To the reader: each result here is what a machine-learned model estimates the named functional would give, not a calculation or measurement. Some random noise has been added.

Applied to CoAl (110) bonded to C54-type TiSi$_2$ (111) with 6.7 Al atoms per square nanometre in between (remark: this method has passed no lab check, and failed one on pairs that react), ML-estimated r2SCAN+rVV10 gives the relaxed adhesion energy (work per area to split the interface, minimized over which surface keeps the impurity) as 3.11 J m-2.
What does ML-estimated r²SCAN give for the impurity-modified work of separation of the W (110)/Hf-terminated HfB$_2$ (0001) junction incorporating 0.92 ML of H (remark: not checked against measurements)? about 2.8 J m-2.
For B-terminated HfB$_2$ (0001) covered first with 2.9e14 B atoms per square centimetre and then with Cd (0001) (remark: this method has passed no lab check, and failed one on pairs that react), we find the ML-estimated r2SCAN+rVV10 interfacial work of separation (both surfaces relaxed, impurity retained by the one that binds it more strongly) to be 1.4 J m-2.
We consider the interface between Pd (001) and RuO$_2$ (100) containing a sheet density of 1.1e15 S atoms per cm² (remark: this method has passed no lab check, and failed one on pairs that react), for which the ML-estimated r2SCAN+rVV10 relaxed separation work is 0.7 J m-2.
For a layer of Au (111) on a substrate of BaSO$_4$ (100) with 7.8 atoms/nm² of S sandwiched between them (remark: this method failed a lab check: a work of adhesion's change between two substrates), we find the ML-estimated r2SCAN+rVV10 work of separation to be 0.3 J m-2.
For the Ru (0001)-on-Ni$_2$B (101) interface carrying Cl at an areal density of 11.0 nm^-2 (remark: this method has passed no lab check, and failed one on pairs that react), the work of separation (relaxed separated slabs minus the joined interface, per unit area, with the impurity on its preferred side) at the ML-estimated r2SCAN+rVV10 level of theory is about 1.5 J m-2.
The ML-estimated r2SCAN+rVV10 interfacial work of separation for the W (110)/tungsten carbide-type TaN (10-10) boundary decorated with 3/4 ML of Cr (remark: this method has passed no lab check, and failed one on pairs that react) is about 4.05 J m-2.
The ML-estimated r2SCAN+rVV10 value of the relaxed adhesion energy (work per area to split the interface, minimized over which surface keeps the impurity) for Mg (0001) on LiF (110) with Cl impurities at 3.8e14 cm⁻² between them (remark: this method failed a lab check: a work of adhesion's change between two substrates) is 0.46 J m-2.
With the ML-estimated r²SCAN functional, the relaxed separation work for Au (111) on Mo-terminated Mo$_2$B (001) with B at a coverage of 2/3 ML between them (remark: not checked against measurements) works out to 2.1 J m-2.
For a layer of CuPd (110) on a substrate of Mo$_2$N (001) with a sheet density of 4.2e14 S atoms per cm² sandwiched between them (remark: this method has passed no lab check, and failed one on pairs that react), the ML-estimated r2SCAN+rVV10 impurity-modified work of separation is 2.0 J m-2.
Using ML-estimated r²SCAN, we find that the relaxed separation work (lower of the values for leaving the impurity on the film or on the substrate) for the Mo (110)/Ti-terminated TiB$_2$ (0001) junction incorporating 9.5 F atoms per square nanometre (remark: not checked against measurements) is 0.72 J m-2.
Modelling a layer of Ni (111) on a substrate of Y$_2$O$_3$ (110) with 6.3e14 atoms/cm² of S sandwiched between them (remark: not checked against measurements) with ML-estimated r²SCAN, one finds that the relaxed work of separation is 0.69 J m-2.
The film-substrate work of separation (including relaxation, with the impurity remaining on the surface where it is more stable) that ML-estimated r²SCAN assigns to ZrSiO$_4$ (100) coated with Pt (001), with 3.2 atoms of C per square nanometre at the boundary (remark: not checked against measurements) is 0.3 J m-2.
For a layer of Cu (001) on a substrate of TiO2-terminated BaTiO$_3$ (001) with 1.0e15 H atoms per square centimetre sandwiched between them (remark: not checked against measurements), the ML-estimated r²SCAN work of separation after relaxation is about 0.51 J m-2.
In the case of the interface between Ag (111) and Ca-terminated CaSnO$_3$ (010) containing N at 5.3 atoms per nm² (remark: not checked against measurements), the relaxed interfacial work of separation from ML-estimated r²SCAN is 0.32 J m-2.
